Approximate values: calculated results with some random noise added.

The table lists the approximate r2SCAN+rVV10 with HSE06 band edges conduction band offset of the film with respect to the substrate for MgTe(11-20) (P63mc) on top of La2Zr2O7(110) (Fd-3m) as -0.5 eV.
Approximate r2SCAN+rVV10 with HSE06 band edges predicts the barrier height ΦBn for TiAl(001) (P4/mmm) on GeTe(11-20) (R3m) (remark: this method failed a lab check: a barrier's change between two metals on one substrate) to be 0.67 eV.
If you need the metastable (2+/3+) defect level below the bottom of the conduction band for C on O's site next to Ti on In's site in bixbyite In2O3 (Ia-3), approximate HSE06 hybrid DFT gives 0.5 eV.
[approximate r2SCAN meta-GGA] The migration barrier along [0 1 0] for Mg_i diffusion in θ-Al2O3 (#12, +2 charge state) is about 0.90 eV.
For the pairing energy (energy cost of separating the pair) for neutral pair from neutral constituents of the Ta_Hf-S_O associate in monoclinic HfO2 (remark: a level of S_O–Ta_Hf may be missing), approximate HSE06 hybrid DFT yields 0.08 eV.
